In place of calculations or measurements, all entries below give a machine-learned model's estimate of what the named method would yield. Some random noise has been added.

The ML-predicted HSE06 pair stabilization energy (energy saved by combining two neutral defects into a neutral complex) for Se on the S sublattice paired with substitutional F on the S site at nearest-neighbour distance in bulk 2H-MoS2 is 0.1 eV.
When P occupying one O site immediately neighbouring Sc occupying one N site in Si2N2O (Cmc21) (remark: all defects neutral) is treated with ML-predicted HSE06, the defect-pair binding energy is 2.5 eV.
The table lists the ML-predicted HSE06 pair binding energy for the Li interstitial immediately neighbouring substitutional As on the O site in MgO (remark: all defects neutral) as 4.62 eV.
For the Ca monovacancy directly beside a single vanadium atom replacing Ca in CaF2 (Fm-3m), the complex binding energy (sum of the two neutral formation energies minus that of the neutral pair) expected from ML-predicted HSE06 is about 6.86 eV.
In this work, the binding energy (separated minus paired, all defects neutral) for a defect pair in monolayer WS2 with a single Li adatom next to Li at a site normally held by W at the ML-predicted HSE06 level is about 2.20 eV.
For reference, the ML-predicted HSE06 pair binding strength (energy by which the neutral pair lies below its separate neutral constituents) for the nearest-neighbour pair of C substituting for Hf and Si occupying one O site in Hf0.5Zr0.5O2 in hafnia's polar orthorhombic form, with Hf and Zr in alternate (001) planes is 3.5 eV.
Here the pair binding strength (energy by which the neutral pair lies below its separate neutral constituents) for a vacancy on the Si sublattice and the Cd-on-Si substitution side by side in Si2N2O is given by ML-predicted HSE06 as about 3.5 eV.
The defect-pair binding energy (all species neutral, positive for attraction) that ML-predicted HSE06 assigns to the nearest-neighbour configuration of the As-on-O substitution and Na at an interstitial site in Al2O3 (C2/m) is about 3.09 eV.
[ML-predicted HSE06] The binding energy for interstitial W immediately neighbouring Bi at a site normally held by N in GaN (remark: all defects neutral) is 1.74 eV.
The binding energy (cost of moving the two defects far apart, all species neutral) for interstitial Sc in the first coordination shell of one In atom in place of a host Ga atom in GaAs, according to ML-predicted HSE06, is 0.8 eV.
